According to ML-HSE06, yttrium sulfide (Y₂S₃) (P4̄3m) has an optical dielectric constant of 6.24.
At the ML-r²SCAN+rVV10 level, Y (0001) deposited on Pd₂Si (101̄1) (remark: this method failed a lab check) shows a work of separation of 3.27 J m⁻².
According to ML-r²SCAN+rVV10, the Li₂Cd₂InPS₆ (110) surface (P2₁/c) has a surface formation energy of 0.45 J m⁻².
At the ML-r²SCAN with HSE06 band edges level, Cl_O in inverse spinel zinc orthostannate (P4₁22) (in the growth that favours it most) (remark: further charges may be stable) shows a midgap formation energy of 0.13 eV.
At the ML-r²SCAN+rVV10 level, MnAsS4 (C2/m) shows a shear elastic modulus of 27.1 GPa.
At the ML-r²SCAN+rVV10 level, amorphous B₂₆.₉La₇Si₅.₁O₆₁ (remark: a learned potential made the glass) shows a material density of 3.17 g/cc.
According to ML-r2SCAN, Sc₅Cu₄In (P4/mmm) has a bulk modulus B0 of 90 GPa.
According to ML-r2SCAN, the Li₂HgP₃H₇ (110) surface (Cmcm) has a valence band maximum below the vacuum level of 5.11 eV.
According to ML-HSE06, Y₃AuO₆ (P1̄) has an optical dielectric constant of 4.26.
According to ML-r2SCAN, a LuSi contact on ZnO (101̄0) has a γ_int of -3.30 J m⁻².
According to an ML model of a dielectric-dependent hybrid+SOC, the La₀.₅Bi₀.₅Al₀.₇₅Sc₀.₂₅O₃/LaGaO₃ heterojunction, pseudomorphic on PbTiO₃(001) (remark: this method failed a lab check) has a valence band step from the second layer to the first layer of 0.36 eV.
At the ML-r2SCAN level, the GaNi₅Te₂Rh₇ (102) surface (P4̄m2) shows a workfunction of 4.54 eV.
At the ML-GW (G0W0@HSE06) level, ordered Ga₀.₅Al₀.₅Sb (I4₁22) shows an estimated bandgap energy of 0.75 eV.
At the ML-HSE06 level, the FeGeOS (011) surface (P2₁2₁2₁) (from the bulk band edges) shows a valence band maximum below the vacuum level of 5.68 eV.
At the ML-r²SCAN with HSE06 band edges level, F_O in calcium hafnate (CaHfO₃) (C2/c) (remark: further charges may be stable) shows a (0/−) acceptor level above the valence band of 5.84 eV.
According to ML-r²SCAN+U, ZrTiO3 (P-1) has a ΔEf of -3.28 eV/atom.
According to ML-r2SCAN, Zr₁₂AlC₆S₂ (P2/c) has a shear elastic modulus of 92 GPa.
According to ML-r2SCAN, V_Li⁰ in LiY₃C (Pm3̄m) (Li-rich) has a defect formation enthalpy ΔHf of 1.11 eV.
At the ML-r2SCAN level, Cs₂TeF₈ (Imm2) shows an electron effective mass m* of 1.48 m_0.
At the ML-r2SCAN level, the Ta₄Pt₅Sn₅ (101) surface (I4̄) shows a valence band maximum below the vacuum level of 4.53 eV.
At the ML-r²SCAN+rVV10 level, amorphous Si–B–O–N (22.4 at.% Si, 16.9 at.% B, 41.9 at.% O and 18.8 at.% N) (remark: a learned potential made the glass) shows a Young's modulus E of 82 GPa.
According to ML-r2SCAN, TaV2 on AlN(000-1) has a γ_int of 2.22 J m⁻².
At the ML-r²SCAN+rVV10 with HSE06 band edges level, a PtIn₂ (111)/Ba₂BiSbO₆ (112̄0) Schottky contact (remark: this method failed a lab check) shows an Ec − EF at the interface of 0.88 eV.
At the ML-r2SCAN level, the Ca₂AgFeO₃Se (001) surface (P4/nmm) shows a valence band maximum below the vacuum level of 5.19 eV.